Surrogate-model predictions

* β-Si3N4, P_Si substitution paired with interstitial Mn: surrogate HSE06 (remark: shallow levels aren't counted) thermodynamic +1/0 level above the valence band 2.95 eV
* hafnon, HfSiO4, complex of As replacing a Hf atom and Re replacing a Hf atom: estimated HSE06 (remark: shallow levels aren't counted) energy of the +2/0 transition above the valence band top 3.22 eV
* zinc-blende ZnS (F-43m), Zr on the Zn sublattice with Cl occupying one S site as its nearest neighbour: estimated HSE06 (remark: shallow levels aren't counted) E(+3/+1) − E_VBM 1.61 eV
* diamond cubic Si, Cl_i interstitial next to an extra, interstitial chromium atom: ML-estimated HSE06 (remark: shallow levels aren't counted) +2/+1 level relative to the VBM 0.28 eV
* monoclinic HfO2 (P21/c), Y on Hf's site next to a vacancy of Hf: ML-HSE06 (remark: shallow levels aren't counted) ε(0/-1) above the valence band maximum 1.11 eV
* ZnTe (F-43m), first-neighbour pair formed by a vacancy on the Te sublattice and one F atom in place of a host Te atom: estimated HSE06 (remark: shallow levels aren't counted) +3/+1 ionization level above the VBM 0.73 eV
* theta-Al2O3, Sc on Al's site next to interstitial C: ML-HSE06 (remark: shallow levels aren't counted) transition level for 0/-1 relative to the VBM 4.62 eV
* 4H-SiC, nearest-neighbour configuration of Nb substituting for C and a single Ge atom replacing C: ML-predicted HSE06 (remark: shallow levels aren't counted) position of the 0/-1 level above the VBM 3.02 eV
* zinc-blende InP (F-43m), Sn on In's site next to interstitial C: surrogate HSE06 (remark: shallow levels aren't counted) transition level above valence band (+3/+2) 0.12 eV
* Ge-I, substitutional Bi on the Ge sublattice paired with Te at a Ge site: ML-predicted HSE06 (remark: shallow levels aren't counted) (+3/+1) level measured from the valence band maximum 0.24 eV
* Hf0.5Zr0.5O2 in hafnia's polar orthorhombic form, with Hf and Zr in alternate (001) planes, La atom occupying a Hf site beside Ga in place of one Hf atom: surrogate HSE06 (remark: shallow levels aren't counted) -2/-4 level relative to the VBM 5.46 eV
* 2H-MoS2 (P63/mmc), As substituting for Mo and one Sc atom in place of a host Mo atom on neighbouring sites: ML-HSE06 (remark: shallow levels aren't counted) transition level above valence band (0/-1) 0.14 eV
* monoclinic ZrO2, Li on Zr's site next to Ti on Zr's site: ML-estimated HSE06 (remark: shallow levels aren't counted) (+1/0) level measured from the valence band maximum 0.72 eV
* C (Fd-3m), N occupying one C site and the Mn interstitial on neighbouring sites: ML-HSE06 (remark: shallow levels aren't counted) energy of the +2/+1 transition above the valence band top 1.04 eV
* cubic BN, substitutional Ga on the B site as a nearest neighbour of one C atom in place of a host N atom: estimated HSE06 (remark: shallow levels aren't counted) (0/-1) level measured from the valence band maximum 1.38 eV
* bixbyite In2O3, nearest-neighbor pair of a H atom at an interstitial site and a Nb_In substitution: ML-HSE06 (remark: shallow levels aren't counted) transition level above valence band (+3/+1) 2.57 eV
* α-quartz SiO2 (P3221), Ge substituting for Si paired with a Re_Si substitution: surrogate HSE06 (remark: shallow levels aren't counted) +1/0 ionization level above the VBM 4.22 eV
* β-Ga2O3, first-neighbour pair formed by the C_Ga substitutional defect and an empty O lattice site: estimated HSE06 (remark: shallow levels aren't counted) transition level above valence band (+3/+1) 2.87 eV
* GaN, N-site Br adjacent to a vanadium interstitial defect: surrogate DFT-HSE06 (remark: shallow levels aren't counted) transition level above valence band (+4/+3) 1.39 eV
* wurtzite AlN, Cd on Al's site next to Mg on Al's site: ML-estimated HSE06 (remark: shallow levels aren't counted) E(0/-1) − E_VBM 0.7 eV
* cubic Y2O3 (Ia-3), C at an O site next to C in place of one O atom: ML-predicted HSE06 (remark: shallow levels aren't counted) +8/+6 thermodynamic level (from VBM) 0.71 eV
* wurtzite ZnO, substitutional B on the Zn site and the C_O substitutional defect on neighbouring sites: ML-predicted HSE06 (remark: shallow levels aren't counted) ε(+5/+3) referenced to the valence band edge 0.3 eV
* orthorhombic Si2N2O, F on O's site next to interstitial O: ML-estimated HSE06 (remark: shallow levels aren't counted) energy of the 0/-1 transition above the valence band top 1.39 eV
* ceria (CeO2) (Fm-3m), Fe atom at an interstitial site next to a H atom at an interstitial site: ML-estimated HSE06 (remark: shallow levels aren't counted) transition level above valence band (+2/+1) 2.68 eV